About these data: all values are estimated by a machine-learned model of the named method and are neither calculated nor measured. Some random noise has been added.

In estimated DFT-HSE06, the defect-defect binding energy associated with the O_Mo substitutional defect and substitutional copper on the Te site side by side in 1L MoTe2 (remark: all defects neutral) is about 1.6 eV.
For an overlayer of CuAu(101) on ZrO2(001) (tetragonal zirconia type) with sulfur at an areal density of 6.2 nm^-2 at the buried interface (remark: not checked against measurements), the estimated DFT-r2SCAN relaxed work of separation (cost per unit area of detaching the film, with the impurity on the more favourable face) is 0.0 J m⁻².
The predicted dopant segregation energy (positive if the dopant prefers the semiconductor interior to every interface site) for Ca5Ge3 on Si(110) with a single aluminum interstitial at the interface (remark: an idealized interface), using estimated DFT-r2SCAN, is -2.3 eV.
Using estimated DFT-HSE06, we find that the binding energy (positive if they attract) (between neutral defects) for La on Ge's site next to Mg on Ge's site in diamond-cubic Ge (Fd-3m) is 1.96 eV.
The attachment energy (one extra neutral interstitial joining a neutral cluster, positive if bound) that estimated DFT-HSE06 assigns to the complex formed when an interstitial zirconium atom joins the dopant-decorated vacancy Be4V in Ge is about 2.0 eV.
For the complex formed by a gold-on-silicon substitution and a ruthenium-on-germanium substitution in zinc-blende SiGe (ordered mixed crystal), we find the estimated DFT-HSE06 pair binding energy for neutral defects (> 0 is attractive) to be 0.3 eV.
